formula	space group	method	remark	result
triclinic Mg4GeN4	P-1	ML-DFT (r2SCAN)	-	heat of formation -0.78 eV atom⁻¹
monolayer WSSe (S side down) on Hf(10-10)	-	ML-r2SCAN+rVV10 with HSE06 band edges	this method failed a lab check	barrier height Φ_Bn 0.92 eV